Surrogate-model predictions for real and hypothetical materials (not calculations):

| crystal | symmetry | system | method | remark | result |
|---|---|---|---|---|---|
| Li2 Na1 Sn4 | Immm | (031) facet | ML-r2SCAN | - | surface energy 0.4 J/m² |
| Ga₀.₆₂₅In₀.₃₇₅N/GaN interface (substrate: GaN(0001)) | - | - | ML-HSE06+SOC | this method failed a lab check | hole barrier from the first layer into the second 0.4 eV |
| Sb(0001)/LiF(110) interface | - | - | ML-r2SCAN+rVV10 | this method failed a lab check | work of separation 0.2 J/m² |
| Ba4Ca2Sc2Co4O15 | Cc | - | ML-r2SCAN+U | - | mean electron mass 27 electron masses |